| Crystal | Space group | System | Functional | Phonon frequency below which 50% of the heat is carried [cm⁻¹] |
|---|---|---|---|---|
| Ce3Ca2S8 | C2/m, monoclinic | T = 300 K | ML-r²SCAN | 40.8 |